Calculated results with some random noise added

θ-Al2O3, N on O's site next to a vacancy of Al by approximate HSE06 (remark: N_O–v_Al can rearrange into a lower defect) => binding energy of the pair in charge state -2 0.83 eV
diamond, B on C's site next to interstitial C by approximate HSE06 => binding energy (positive if they attract) (B_C(-1) + C_i(+1) + h⁺ → B_C–C_i(+1)) 2.37 eV
β-Si3N4, C_N substitution next to C at a Si site by approximate HSE06 => binding energy associated with C_N(+1) + C_Si(0) → C_N–C_Si(+1) 0.78 eV
4H-SiC, B_Si substitution paired with P at a C site by approximate HSE06 (remark: B_Si–P_C(0) can rearrange into a lower defect) => equilibrium binding energy at the conduction band's bottom 1.43 eV
bulk 2H-WS2, nearest-neighbour pair of O substituting for S and the Mo-on-W substitution by approximate HSE06 => binding energy (positive if they attract) (between neutral defects) 0.5 eV
cubic GaAs, nearest-neighbor pair of a vacancy on the Ga site and a Sn atom occupying a Ga site by approximate HSE06 (remark: Sn_Ga–v_Ga can rearrange into a lower defect; v_Ga can rearrange into a lower defect) => binding energy (positive if they attract) (Sn_Ga(+1) + v_Ga(-2) → Sn_Ga–v_Ga(-1)) 0.38 eV
c-Si, Si_i defect adjacent to the As_Si substitutional defect by approximate HSE06 (remark: As_Si–Si_i(0) has rearranged away from the named sites) => binding energy of the 0 complex 1.06 eV
monoclinic HfO2, nearest-neighbor pair of a lutetium atom occupying a hafnium site and barium substituting for hafnium by approximate HSE06 => binding energy of the complex formed via Ba_Hf(-2) + Lu_Hf(-1) → Ba_Hf–Lu_Hf(-3) -0.62 eV